Estimated by a model fitted to DFT

According to ML-predicted HSE06 hybrid DFT, Bi on C's site next to vanadium (V, which isn't a vacancy) on Si's site in 4H-SiC (P63mc) has a complex binding energy (isolated defects minus complex) for Bi_C (q = +1) + vanadium_Si (q = +1) -> (Bi_C-vanadium_Si) (q = +2) of 0.77 eV.

At the estimated HSE06 level, interstitial Fe paired with Mn on the Ga sublattice at nearest-neighbour distance in zinc-blende GaAs shows a binding energy (attraction positive) for Mn_Ga(-1) + Fe_i(0) → Mn_Ga–Fe_i(-1) of 0.32 eV.

According to ML-predicted HSE06, F on O's site next to Sn on Hf's site in polar orthorhombic HfO2 has a binding energy associated with F_O(+1) + Sn_Hf(0) → F_O–Sn_Hf(+1) of 0.13 eV.

At the ML-predicted HSE06 level, B at a site normally held by Ga immediately neighbouring Si on the Ga sublattice in β-Ga2O3 (C2/m) shows a binding energy (positive if they attract) (between neutral defects) of 0.07 eV.